Machine-learning estimates, not calculations

antiferrodistortive SrTiO3, C_i defect immediately neighbouring a single C atom replacing O by ML-HSE06 (remark: shallow levels aren't counted) → (+1/0) level measured from the valence band maximum 2.72 eV
zinc-blende ZnS, lanthanum in place of one zinc atom beside a F_S substitution by ML-predicted HSE06 → fixed-charge binding energy (q = 0) 1.5 eV
beta-Si3N4, boron substitutional on silicon next to interstitial vanadium by ML-estimated HSE06 → Eb (energy released on pairing) for B_Si⁻ + vanadium_i²⁺ → (B_Si–vanadium_i)⁺ 2.3 eV
alpha-Al2O3 (space group R-3c, #167), pair made of Al-site Hf and a vanadium interstitial defect by estimated HSE06 hybrid DFT (remark: shallow levels aren't counted) → charge-state transition level (2+/+) referenced to the VBM 5.27 eV
HfO2, 0 state of Pd_int, monoclinic by ML-predicted r2SCAN → migration energy 2.35 eV
rock-salt MgO, substitutional Ti on the Mg sublattice beside P on the Mg site by surrogate HSE06 (remark: shallow levels aren't counted) → position of the 0/-1 level above the VBM 5.24 eV
cubic Sc2O3, N on O's site next to Te on O's site by surrogate HSE06 → binding energy for E_F pinned at the conduction band's bottom 0.02 eV
A-La2O3, Ge_La substitutional defect and a single N interstitial on neighbouring sites by ML-HSE06 → binding energy of the complex formed via Ge_La(+1) + N_i(+2) → Ge_La–N_i(+3) 0.69 eV
wurtzite ZnO, N on O's site next to Nb on Zn's site by ML-estimated HSE06 (remark: shallow levels aren't counted) → transition level above valence band (+2/+1) 2.13 eV
ZB GaAs, B on Ga's site next to interstitial C by ML-predicted HSE06 → energy released by the reaction B_Ga(0) + C_i(0) → B_Ga–C_i(0) 0.85 eV
AlN, interstitial vanadium diffusion, singly positive by ML-predicted r²SCAN → migration barrier 2.41 eV
zircon-type HfSiO4, substitutional Al on the Si sublattice next to Ta substituting for Si by surrogate HSE06 (remark: shallow levels aren't counted) → transition level below conduction band (+1/0) 6.82 eV
hexagonal GaN, P_N substitutional defect and one Ta atom in place of a host Ga atom side by side by ML-estimated HSE06 → association energy for P_N(0) + Ta_Ga(0) → P_N–Ta_Ga(0) 0.33 eV
c-Si, Li_i-Mn_i pair by surrogate HSE06 → energy lowering upon pairing, Li_i(+1) + Mn_i(0) → Li_i–Mn_i(+1) 0.3 eV
zinc-blende InP, tin atom occupying an indium site next to an extra, interstitial carbon atom by surrogate HSE06 → binding energy (positive if they attract) (Fermi level at mid-gap) 0.28 eV
Hf0.5Zr0.5O2 in hafnia's polar orthorhombic form, with Hf and Zr in alternate (001) planes, F_O-Co_i pair by surrogate HSE06 → energy released by the reaction F_O(+1) + Co_i(+1) → F_O–Co_i(+2) -0.07 eV
monoclinic Ga2O3, In on the Ga sublattice and substitutional Lu on the Ga site side by side by surrogate HSE06 → binding energy (positive if they attract) (between neutral defects) -0.02 eV
rutile GeO2, H interstitial beside Mg replacing a Ge atom by estimated HSE06 (remark: shallow levels aren't counted) → ε(0/-1) above the valence band maximum 0.84 eV
alpha-quartz SiO2 (space group P3221), complex of a Cu interstitial and a F interstitial by ML-HSE06 (remark: shallow levels aren't counted) → 0/-2 ionization level above the VBM 6.74 eV
BAs (space group F-43m), K_B–V_B complex in charge state -1, zinc-blende by ML-r2SCAN → kinetic barrier to long-range diffusion 3.47 eV
m-ZrO2, complex of a W atom occupying a Zr site and a H_i interstitial by ML-HSE06 (remark: shallow levels aren't counted) → transition level above valence band (-1/-2) 4.95 eV
zinc-blende CdTe (space group F-43m), Mn interstitial and Mg occupying one Cd site side by side by estimated HSE06 (remark: shallow levels aren't counted) → +1/0 level relative to the VBM 1.32 eV
ZnTe, substitutional As on the Te sublattice diffusing with a Te vacancy carrying total charge -1, zinc-blende by ML-r2SCAN → kinetic barrier to long-range diffusion 1.98 eV
anatase (TiO2), Li_Ti-Na_Ti pair by ML-HSE06 → charge-conserving binding energy for Li_Ti(-1) + Na_Ti(-3) → Li_Ti–Na_Ti(-4) 0.4 eV